Values estimated by a neural network for real and hypothetical materials.

[ML-r²SCAN+U] ordered TaSn0.5Ge0.5NO3 in P-1, triclinic: G-modulus = 101 GPa
[ML-r2SCAN] NbTaP in R-3m, rhombohedral: G-modulus = 99 GPa
[ML-r²SCAN+rVV10] Hf9Cu5Li4S18 in P-1, triclinic: G-modulus = 44.0 GPa
[ML-r²SCAN+rVV10] MoVO5F in P-1, triclinic: G-modulus = 38.5 GPa
[ML-r2SCAN] Zn2Ir4HfMg in P4/mmm, tetragonal: G-modulus = 95 GPa
[ML-r2SCAN] Mo2RuAu2 in I4/mmm: G-modulus = 64 GPa
[ML-r2SCAN] Pt3PdSn2CoHf9Ba in P-6m2, hexagonal: G-modulus = 45.6 GPa
[ML-r2SCAN] La2PtSn in Fm-3m: G-modulus = 19.4 GPa
[ML-r²SCAN+rVV10] SnCu2BaTeS3 in P1, triclinic: G-modulus = 15.7 GPa
[ML-r2SCAN] Mg7Cd5Te8S4 in P1, triclinic: G-modulus = 15.5 GPa
[ML-r²SCAN+rVV10] BiYOSe2 in P4/nmm, tetragonal: G-modulus = 29.0 GPa
[ML-r2SCAN] HgCa23Si8O40 in P4, tetragonal: G-modulus = 57 GPa
[ML-r²SCAN+rVV10] LiNiRhMnSb2 in I212121: G-modulus = 43.6 GPa
[ML-r2SCAN] YLaTe3 in Pnma, orthorhombic: G-modulus = 24.1 GPa
[ML-r2SCAN] Li2Mg in C2/m: G-modulus = 9.2 GPa
[ML-r2SCAN] Co5Ge in P-3m1: G-modulus = 77 GPa